## Na3CdIn2O6 in C2/m, neutral v_O, μ_O at the O-rich limit
ML-r2SCAN meta-GGA results
defect formation energy: 0.2 eV

## SrLa3Sc2Te2O12 in P1, neutral v_O, μ_O at the O-rich limit
ML-r2SCAN meta-GGA results
defect formation energy: 3.5 eV

## LuScSi in I4/mmm, neutral v_Lu, μ_Lu at the Lu-rich limit
ML-r2SCAN meta-GGA results
defect formation energy: 2.8 eV

## Li2AgAsS4 in I-42m, neutral v_S, μ_S at the S-rich limit
ML-r2SCAN meta-GGA results
defect formation energy: 1.1 eV

## Nd2PbO in P4/nmm, neutral Nd vacancy, Nd-rich
ML-r2SCAN meta-GGA results
defect formation energy: 3.0 eV

## B2CdTeO6 in C2/c, neutral v_O, μ_O at the O-rich limit
ML-r2SCAN meta-GGA results
defect formation energy: 3.9 eV

## TiGeRuO6 in Pmn2_1, neutral v_O, μ_O at the O-rich limit
ML-r2SCAN meta-GGA results
defect formation energy: 3.7 eV

## In11O15N in P1, neutral N vacancy, N-rich
ML-r2SCAN meta-GGA results
defect formation energy: 1.2 eV

## LiMg2Bi in Fm-3m, neutral v_Bi, μ_Bi at the Bi-rich limit
ML-r2SCAN meta-GGA results
defect formation energy: 1.0 eV

## Y5RuIn4 in P4/mmm, neutral Ru vacancy, Ru-rich
ML-r2SCAN meta-GGA results
defect formation energy: 1.1 eV

## TlKZnCdSe4 in Pc, neutral v_Tl, μ_Tl at the Tl-rich limit
ML-r2SCAN meta-GGA results
defect formation energy: 2.7 eV

## HfTi5 in P6/mmm, neutral v_Hf, μ_Hf at the Hf-rich limit
ML-r2SCAN meta-GGA results
defect formation energy: 3.4 eV